Estimated by a model fitted to DFT

crystal; method; remark; result
Pm-3m LaSn3(100) on P63/mmc TaS2(0001); surrogate r2SCAN+rVV10; -; work of separation (WoS) 1.73 J m-2
La(111) on Al2O3(01−12) (corundum structure); surrogate r2SCAN+rVV10; this method failed a lab check: a work of adhesion's change between two substrates; interfacial cleavage energy 1.57 J m-2
Hf2Si (101) deposited on NaYS2 (0001); surrogate r2SCAN+rVV10; this method failed a lab check: work of separation; work of separation (WoS) 0.77 J m-2
Nb3Au (110) deposited on Ag (110); surrogate r2SCAN+rVV10; -; work of separation (WoS) 3.08 J m-2
Sc2Te3 (001) deposited on tetragonal PbTiO3 (100); surrogate r2SCAN+rVV10; -; work of separation (WoS) 0.92 J m-2
NbGe2 (0001) deposited on cubic La (111); surrogate r2SCAN+rVV10; -; work of separation (WoS) 2.8 J m-2
Ba2ZnN2 (001) deposited on monoclinic Al2O3 (100); surrogate r2SCAN+rVV10; -; work of separation (WoS) 0.55 J m-2
NbPd3 (112) deposited on Ca2Ga2O5 (010); surrogate r2SCAN+rVV10; this method failed a lab check: work of separation; work of separation (WoS) 2.31 J m-2